Surrogate-model predictions

{"compound": "3C-SiC", "system": "complex of B substituting for C and Sn replacing a C atom", "method": "ML-estimated HSE06", "remark": "shallow levels aren't counted", "position of the 0/-1 level above the VBM [eV]": 1.53}
{"compound": "zinc-blende InP", "system": "single P vacancy directly beside substitutional Zr on the In site", "method": "ML-estimated HSE06", "binding energy, neutral complex from neutral partners [eV]": 0.87}
{"compound": "GaSb", "system": "+2 state of interstitial Mo atoms, zinc-blende", "method": "surrogate r2SCAN", "migration energy [eV]": 0.99}
{"compound": "litharge-type SnO", "system": "K-on-Sn substitution as a nearest neighbour of Mn substituting for Sn", "method": "estimated HSE06", "Fermi-level-dependent binding energy at mid-gap [eV]": 0.35}
{"compound": "rutile GeO2", "system": "Sn on Ge's site next to interstitial C", "method": "ML-predicted HSE06", "remark": "shallow levels aren't counted", "(+1/0) level measured from the valence band maximum [eV]": 2.94}
{"compound": "SiGe, ordered as zinc blende (the real alloy is random)", "system": "Zn atom occupying a Si site paired with interstitial F", "method": "surrogate HSE06", "binding energy, neutral complex from neutral partners [eV]": 1.34}
{"compound": "germanium", "system": "C_Ge-Zn_Ge complex", "method": "ML-predicted HSE06", "fixed-charge binding energy (q = -2) [eV]": 0.4}
{"compound": "wurtzite ZnO", "system": "complex of an Ag_Zn substitution and a missing zinc atom", "method": "ML-predicted HSE06", "remark": "shallow levels aren't counted", "transition level above valence band (+1/0) [eV]": 0.39}
{"compound": "cubic BN", "system": "Be_B-Li_B pair", "method": "ML-predicted HSE06", "remark": "shallow levels aren't counted", "energy of the 0/-1 transition above the valence band top [eV]": 0.92}
{"compound": "zinc-blende GaP", "space_group": "F-43m", "system": "tungsten replacing a gallium atom next to a manganese atom at an interstitial site", "method": "surrogate HSE06", "binding energy for W_Ga(+1) + Mn_i(0) → W_Ga–Mn_i(+1) [eV]": 0.69}
{"compound": "ZrO2", "space_group": "P21/c", "system": "mobile interstitial Ru in charge state 0, monoclinic", "method": "ML-HSE06", "diffusion barrier [eV]": 2.57}
{"compound": "hafnon (HfSiO4)", "system": "nearest-neighbour configuration of an extra Mn atom between lattice sites and the Zn-on-Si substitution", "method": "ML-HSE06", "neutral complex dissociation energy [eV]": 7.11}
{"compound": "β-Ga2O3", "space_group": "C2/m", "system": "one C atom in place of a host O atom adjacent to Y substituting for Ga", "method": "ML-estimated HSE06", "binding energy (positive if they attract) (C_O(0) + Y_Ga(0) → C_O–Y_Ga(0)) [eV]": -0.67}
{"compound": "α-Al2O3", "system": "Pt interstitial in the +4 charge state", "method": "ML-predicted r2SCAN", "migration barrier [eV]": 4.26}
{"compound": "wurtzite GaN", "system": "1NN complex of an interstitial Ga atom with Hf on the Ga sublattice", "method": "ML-predicted HSE06", "energy gain upon Hf_Ga(+1) + Ga_i(+1) + 2 e⁻ → Hf_Ga–Ga_i(0) [eV]": 0.65}
{"compound": "polar orthorhombic HfO2", "system": "Al_Hf substitution paired with a Si atom occupying an O site", "method": "ML-HSE06", "remark": "shallow levels aren't counted", "energy of the -2/-3 transition below the conduction band bottom [eV]": 2.24}
{"compound": "tetragonal rutile SnO2", "system": "complex of P at a site normally held by O and Mg at a site normally held by Sn at nearest-neighbour separation", "method": "ML-HSE06", "remark": "shallow levels aren't counted", "transition level below conduction band (+5/+3) [eV]": 1.61}
{"compound": "ZnS", "space_group": "F-43m", "system": "migration of interstitial Br, zinc-blende, charge +1", "method": "ML-predicted r2SCAN", "migration barrier [eV]": 0.58}
{"compound": "silicon", "system": "As occupying one Si site next to one Cu atom in an interstitial position", "method": "ML-HSE06", "binding energy at E_F = mid-gap [eV]": -0.42}
{"compound": "HfZrO4", "space_group": "Pc", "system": "complex of Cu at a Zr site and Sb in place of one Zr atom, an ordered alloy", "method": "ML-predicted HSE06", "binding energy of the pair in charge state +1 [eV]": 0.3}
{"compound": "zinc-blende AlAs", "system": "nearest-neighbour pair of the N_As substitutional defect and Si occupying one Al site", "method": "surrogate HSE06", "remark": "shallow levels aren't counted", "thermodynamic charge transition level (+1/-1) from the valence band [eV]": 1.78}
{"compound": "A-type La2O3", "system": "C on O's site next to F on O's site", "method": "ML-HSE06", "binding energy (positive if they attract) (between neutral defects) [eV]": 2.15}
{"compound": "LaAlO3", "system": "Cr_int in charge state +1, rhombohedral", "method": "ML-predicted r2SCAN", "energy barrier for diffusion (excluding formation) [eV]": 1.5}
{"compound": "beta-Si3N4", "space_group": "P63/m", "system": "Ti_Si-Zr_Si pair", "method": "surrogate HSE06", "remark": "shallow levels aren't counted", "(-1/-2) level measured from the valence band maximum [eV]": 4.7}
{"compound": "cubic BAs", "system": "Y_B-Fe_i pair", "method": "surrogate HSE06", "complex binding energy for total charge 0 [eV]": 0.36}
{"compound": "zinc-blende CdTe", "space_group": "F-43m", "system": "As-on-Cd substitution immediately neighbouring I substituting for Te", "method": "estimated HSE06", "binding energy for E_F pinned at the conduction band's bottom [eV]": 0.78}
{"compound": "wurtzite AlN", "space_group": "P63mc", "system": "In_Al-N_i complex", "method": "surrogate HSE06", "remark": "shallow levels aren't counted", "transition level above valence band (-1/-3) [eV]": 4.87}
{"compound": "zinc-blende ZnSe", "system": "0 state of Zn-site Ge with an adjacent Zn vacancy", "method": "estimated r2SCAN", "diffusion barrier [eV]": 1.77}
{"compound": "InGaAs2", "space_group": "P-4m2", "system": "+2 state of the interstitial Ba atom, ordered zinc-blende", "method": "ML-predicted r2SCAN", "rate-limiting migration barrier [eV]": 1.26}
{"compound": "NiSi2", "space_group": "Fm-3m", "system": "Co migration by the vacancy mechanism, fluorite-type, on Si's site, paired with a vacancy of Si", "method": "ML-r2SCAN", "migration energy [eV]": 1.72}
{"compound": "diamond", "system": "vacancy-assisted Bi on C sites (with V_C), q = -2", "method": "ML-r2SCAN", "activation energy for migration [eV]": 9.54}
{"compound": "bixbyite Sc2O3", "system": "nearest-neighbour pair of one Cl atom in an interstitial position and Ga substituting for Sc", "method": "ML-predicted HSE06", "neutral complex dissociation energy [eV]": 0.61}